Estimates, from a fitted model

# ML-estimated formation enthalpy [eV/atom]; ML-estimated Debye temperature [K]; ML-estimated volume per atom [Å³]; ML-estimated melting point [kelvins]
Rh2VGe is -0.51, 340, 13.58, 1666
AlAs6 is -0.16, 279, 22.8, 881
Be3Mo (No. 166) is -0.24, 758, 9.73, 2146
NdCo0.96Ni0.04O2.985 is -2.58, 452, 10.75, 2014
Mn2Y2W2O11 is -2.77, 417, 12.29, 1696
TlPO2F2 is -2.32, 195, 16.72, 590
ZnDyPd is -0.74, 222, 19.52, 1329
Mn2.12Ge1.88 is -0.16, 418, 13.78, 1166